Estimates, from a fitted model

Each compound, then its ML-estimated band gap energy [eV]
V₁.₇W₀.₃CuSe₄, 0.35
Sr₃Cu₂Er₂O₈, 1.94
GaAs₀.₉₈N₀.₀₂, 1.27
In₂CrTe₂O₁₀ (#14), 2.67
Rb₂CuBr₀.₈Cl₃.₂, 1.93
MoBaO₅Se, 3.36
MgRb₂Ge₃Se₈, 2.15
SrNa₅ClO₃, 3.90
Nb₃DyAs₂O₁₄, 3.65
Be0.08Ba1.92CaWO6, 3.60
Sr₄As₄H₂O₁₃, 4.65
Sn0.83In0.17S, 1.27
CsPb₀.₄₃Sn₀.₅₇I₃, 1.31
Mg0.12Ga1.88Se3O12, 4.55
CdSr₂B₂O₆, 4.76
Cs₂SnI₄.₈₅Cl₁.₁₅, 1.54
GeSeS, 2.55
LiFeO3, 0.95
Cu₂O₀.₈₉N₀.₁₁, 2.33
GeFeO2N, 2.27
Sr₀.₂₂Te₀.₇₈Se, 0.86
Rh₃SnCs₂S₆, 1.22
Cs₂TiI₅.₇₈Br₀.₂₂, 0.98
Na0.1K0.4GePb1.75S4, 2.08